ML-DFT (r2SCAN) predicts that glassy Fe72Ni8B20 (remark: a learned potential made the glass) has a mass density (ρ) of 7.45 g/cm^3.

ML-r2SCAN+rVV10 predicts that Ge10Te79Se11 glass (remark: a learned potential made the glass) has a mass density (ρ) of 5.46 g/cm^3.

ML-r2SCAN+rVV10 predicts that amorphous Zn70Ag17W13 oxide (remark: a learned potential made the glass) has a mass density (ρ) of 6.40 g/cm^3.

ML-r2SCAN+rVV10 predicts that amorphous As49Sb20S31 (remark: a learned potential made the glass) has a mass density (ρ) of 4.39 g/cm^3.

ML-r2SCAN+rVV10 gives 37.5Y2O3·52.9ZrO2·9.6Al2O3 glass (remark: a learned potential made the glass) a mass density (ρ) of 5.08 g/cm^3.

ML-r2SCAN+rVV10 predicts that 52TeO2·41TiO2·7ZrO2 glass (remark: a learned potential made the glass) has a mass density (ρ) of 4.91 g/cm^3.

ML-r2SCAN+rVV10 gives Bi0.73Zr0.17B0.1O0.894N0.461 glass (remark: a learned potential made the glass) a mass density (ρ) of 7.42 g/cm^3.

ML-r2SCAN+rVV10 gives amorphous Ta68Si18Zr9Ti5 oxide (remark: a learned potential made the glass) a mass density (ρ) of 6.28 g/cm^3.

ML-r2SCAN+rVV10 gives 48.1GeO2·23.5Al2O3·28.4SiO2 glass (remark: a learned potential made the glass) a mass density (ρ) of 3.24 g/cm^3.

ML-DFT (r2SCAN) gives glassy Ni44Nb21Si35 (remark: a learned potential made the glass) a mass density (ρ) of 7.20 g/cm^3.

ML-DFT (r2SCAN) predicts that amorphous N66Al21Y13 (remark: a learned potential made the glass) has a mass density (ρ) of 3.85 g/cm^3.

ML-r2SCAN+rVV10 predicts that Ga11Te53Se36 glass (remark: a learned potential made the glass) has a mass density (ρ) of 5.25 g/cm^3.

ML-r2SCAN+rVV10 gives 56.1SiO2·18.7La2O3·14.4Al2O3·10.8P2O5 glass (remark: a learned potential made the glass) a mass density (ρ) of 3.67 g/cm^3.

ML-r2SCAN+rVV10 gives amorphous Si32Se26S42 (remark: a learned potential made the glass) a mass density (ρ) of 2.43 g/cm^3.

ML-DFT (r2SCAN) gives glassy Ir71Mg29 (remark: a learned potential made the glass) a mass density (ρ) of 13.33 g/cm^3.

ML-r2SCAN+rVV10 predicts that amorphous Ge18In82 (remark: a learned potential made the glass) has a mass density (ρ) of 6.46 g/cm^3.

ML-r2SCAN+rVV10 gives Ge57Sb14Se29 glass (remark: a learned potential made the glass) a mass density (ρ) of 5.15 g/cm^3.

ML-r2SCAN+rVV10 gives Ga12Ge33As34Te21 glass (remark: a learned potential made the glass) a mass density (ρ) of 5.24 g/cm^3.

ML-r2SCAN+rVV10 gives 67.8HfO2·18.6GeO2·9.3Nb2O5·4.4ZrO2 glass (remark: a learned potential made the glass) a mass density (ρ) of 7.46 g/cm^3.

ML-DFT (r2SCAN) gives glassy Co55Zr30Fe15 (remark: a learned potential made the glass) a mass density (ρ) of 7.88 g/cm^3.

ML-r2SCAN+rVV10 predicts that Ca0.36Al0.34Si0.3O1.26N0.14 glass (remark: a learned potential made the glass) has a mass density (ρ) of 2.86 g/cm^3.

ML-r2SCAN+rVV10 predicts that 51.2SnO2·17.5Al2O3·23.8ZnO·7.5In2O3 glass (remark: a learned potential made the glass) has a mass density (ρ) of 5.70 g/cm^3.

ML-r2SCAN+rVV10 predicts that amorphous Ti45Al31Hf24 oxide (remark: a learned potential made the glass) has a mass density (ρ) of 5.29 g/cm^3.

ML-r2SCAN+rVV10 gives La0.61Y0.39O0.879N0.414 glass (remark: a learned potential made the glass) a mass density (ρ) of 5.70 g/cm^3.

ML-r2SCAN+rVV10 predicts that 28.4Al2O3·38.3HfO2·13.5La2O3·19.9SrO glass (remark: a learned potential made the glass) has a mass density (ρ) of 5.80 g/cm^3.

ML-DFT (r2SCAN) gives glassy W79Fe4B17 (remark: a learned potential made the glass) a mass density (ρ) of 16.65 g/cm^3.

ML-r2SCAN+rVV10 gives In6Te54Se40 glass (remark: a learned potential made the glass) a mass density (ρ) of 5.35 g/cm^3.

ML-r2SCAN+rVV10 predicts that amorphous Ba31Te61Se8 (remark: a learned potential made the glass) has a mass density (ρ) of 5.45 g/cm^3.

ML-r2SCAN+rVV10 predicts that 44.7WO3·24.6GeO2·11.7Ta2O5·19TiO2 glass (remark: a learned potential made the glass) has a mass density (ρ) of 5.27 g/cm^3.

ML-r2SCAN+rVV10 predicts that 78SnO2·11.6Ga2O3·10.4In2O3 glass (remark: a learned potential made the glass) has a mass density (ρ) of 6.46 g/cm^3.

ML-r2SCAN+rVV10 predicts that 58.2SiO2·17La2O3·12.8Ga2O3·12.1B2O3 glass (remark: a learned potential made the glass) has a mass density (ρ) of 3.86 g/cm^3.

ML-r2SCAN+rVV10 gives amorphous P26S74 (remark: a learned potential made the glass) a mass density (ρ) of 2.15 g/cm^3.